compound	functional	remark	energy of formation ΔEf [eV per atom]
amorphous Ti54Hf30Nb12Al4	ML-r2SCAN meta-GGA	a learned potential made the glass	0.10